# A fitted model's guesses (not first-principles results)

At the ML-r2SCAN meta-GGA level, YRu$_3$Si$_2$ (yttrium ruthenium silicide) (#12) shows a root-mean-square Fermi velocity of 2.73 ×10⁵ m/s.
According to ML-r2SCAN meta-GGA, AlMgNi10 (Pmmm) has a root-mean-square Fermi velocity of 3.39 ×10⁵ m/s.